Machine-learning estimates, not calculations

ML-estimated HSE06 predicts that Si$_{O}$–Fe$_{i}$ in HZO (No. 7) (alloy in an ordered configuration) has an E$_b$ for Si$_{O}$ (q = -1) + Fe$_{i}$ (q = +1) ⇌ (Si$_{O}$-Fe$_{i}$) (q = 0) (energy cost of separating the pair) of 1.39 eV.
ML-estimated HSE06 gives S on N's site next to a vacancy of Ga in wurtzite GaN (P63mc) an E$_b$ for S$_{N}$ (q = +1) + V$_{Ga}$ (q = -3) ⇌ (S$_{N}$-V$_{Ga}$) (q = -2) (energy cost of separating the pair) of 2.9 eV.
estimated HSE06 gives substitutional nitrogen adjacent to a vanadium interstitial in silicon an E$_b$ for N$_{Si}$ (q = 0) + vanadium$_{i}$ (q = +1) ⇌ (N$_{Si}$-vanadium$_{i}$) (q = +1) (energy cost of separating the pair) of 1.89 eV.
ML-r2SCAN predicts that V$_{Zr}$-mediated Ta$_{Zr}$ diffusion in tetragonal zirconia (q = -3) has a migration barrier of 3.41 eV.
ML-predicted HSE06 predicts that Cu on Hf's site next to interstitial N in HfO2 (Pca21) (remark: shallow levels aren't counted) has a (+3/+2) charge transition level above the VBM of 0.66 eV.
estimated HSE06 gives Hf$_{Si}$–S$_{O}$ in quartz (silica) (No. 154) (remark: shallow levels aren't counted) a (+3/+2) charge transition level above the VBM of 0.47 eV.
ML-HSE06 predicts that B$_{Ga}$–F$_{O}$ in monoclinic gallium oxide has an E$_b$ for B$_{Ga}$ (q = 0) + F$_{O}$ (q = +1) ⇌ (B$_{Ga}$-F$_{O}$) (q = +1) (energy cost of separating the pair) of 0.49 eV.
estimated HSE06 gives Zr$_{Ca}$–Cr$_{i}$ in fluorite calcium fluoride an E$_b$ for neutral defects (energy cost of separating the pair) of 1.04 eV.
estimated HSE06 predicts that Be$_{Si}$–N$_{i}$ in 4H-silicon carbide (No. 186) (remark: shallow levels aren't counted) has a (-1/-2) charge transition level above the VBM of 2.58 eV.
surrogate HSE06 gives Cl on O's site next to Sn on Ge's site in rutile GeO2 (P42/mnm) an E$_b$ for Cl$_{O}$ (q = +1) + Sn$_{Ge}$ (q = 0) ⇌ (Cl$_{O}$-Sn$_{Ge}$) (q = +1) (energy cost of separating the pair) of -0.2 eV.
ML-HSE06 predicts that Ba on Ga's site next to Ga on As's site in zinc-blende GaAs (F-43m) has an E$_b$ for E$_F$ = E$_v$ + E$_g$/2 (energy cost of separating the pair) of 0.54 eV.
ML-HSE06 predicts that Zr$_{Al}$–Al$_{i}$ in aluminum nitride has an E$_b$ for Zr$_{Al}$ (q = -1) + Al$_{i}$ (q = -1) ⇌ (Zr$_{Al}$-Al$_{i}$) (q = -2) (energy cost of separating the pair) of 1.9 eV.
ML-estimated HSE06 predicts that Cd$_{Al}$–Al$_{i}$ in theta-alumina (remark: shallow levels aren't counted) has a (+2/0) charge transition level above the VBM of 5.15 eV.
estimated HSE06 predicts that W on Sn's site next to interstitial H in rutile SnO2 (P42/mnm) (remark: shallow levels aren't counted) has a (+3/+2) charge transition level above the VBM of 1.95 eV.
ML-HSE06 gives Sc$_{Si}$–Zn$_{Si}$ in hafnon (hafnium silicate) (remark: shallow levels aren't counted) a (0/-1) charge transition level above the VBM of 1.04 eV.
surrogate HSE06 gives B$_{Mg}$–Be$_{i}$ in magnesium oxide an E$_b$ for B$_{Mg}$ (q = +1) + Be$_{i}$ (q = +2) ⇌ (B$_{Mg}$-Be$_{i}$) (q = +3) (energy cost of separating the pair) of 0.55 eV.
surrogate r2SCAN predicts that diffusion of interstitial gallium in rutile titanium dioxide (q = +1) has a migration barrier of 0.81 eV.